Approximate values from a learned model for materials that may not exist (not first-principles results):

- barium yttrium sulfide BaY2S4 (Pnma): ML-DD-RSH-CAM with spin-orbit coupling predicted band gap 3.24 eV